A fitted model's guesses for real and hypothetical materials (not first-principles results):

Task: estimate the ML-RPBE result for the (01-12) facet of Ga3Rh3Si2Ti [R3, no. 146].
Answer: O adsorption energy (RPBE) -1.08 eV

Task: estimate the ML-RPBE result for the (1 0 1) facet of AsGa4P3 [I-42m, no. 121].
Answer: H adsorption energy (RPBE) 0.15 eV

Task: estimate the ML-RPBE result for the (0 0 1) facet of Ba2C7O [C2/m, no. 12].
Answer: C adsorption energy (RPBE) 4.46 eV

Task: estimate the ML-RPBE result for the (11-22) facet of MgN2Zr [P6_3/mmc, no. 194].
Answer: O adsorption energy (RPBE) -0.12 eV

Q: What does ML-RPBE give for the (1 3 0) facet of Sc4Si [Cmcm, no. 63]?
A: The RPBE-calculated adsorption energy E_ads for OH is -2.61 eV.

Task: estimate the ML-RPBE result for the (1 1 0) facet of ScZn [Pm-3m, no. 221].
Answer: N adsorption energy (RPBE) -1.84 eV

Q: What does ML-RPBE give for the (1 1 0) facet of B4Mn [Pnnm, no. 58]?
A: The O adsorption energy (RPBE) is -0.72 eV.

Q: What does an ML model of the study of adsorption in HSE06+D4 (starting from r2SCAN's structures) give for the (100) surface of LiAgSc2Sb4O14 [P21]?
A: The OH adsorption energy (HSE06+D4) is 0.96 eV.

Q: What does ML-RPBE give for the (1 0 0) facet of BiFe2Ni5 [Amm2, no. 38]?
A: The Cl adsorption energy (RPBE) is -0.83 eV.

Task: estimate the ML-r²SCAN result for the (0001) facet of NNb4P3 [R3m, no. 160].
Answer: r²SCAN adsorption energy of H -0.85 eV

Q: What does ML-r²SCAN give for the (110) surface of Ta2BC2 [I4/mmm]?
A: The r²SCAN adsorption energy of H is -0.27 eV.

Q: What does ML-RPBE give for the (10-14) surface of InFe4 [R-3m]?
A: The H adsorption energy (RPBE) is -0.43 eV.

Task: estimate the ML-RPBE result for the (1 0 0) facet of Nb2Pd [I4_1/amd, no. 141].
Answer: RPBE-calculated adsorption energy E_ads for OOH 2.02 eV

Q: What does ML-RPBE give for the (1 0 1) facet of Bi2Cu4Ti [P4_2/mnm, no. 136]?
A: The N adsorption energy (RPBE) is -0.58 eV.

Task: estimate the ML-RPBE result for the (10-11) facet of AgRu2Y4 [R-3m, no. 166].
Answer: RPBE-calculated adsorption energy E_ads for OH -1.92 eV

Q: What does ML-RPBE give for the (3 1 1) facet of BaNi3 [Pm-3m, no. 221]?
A: The O adsorption energy (RPBE) is -0.96 eV.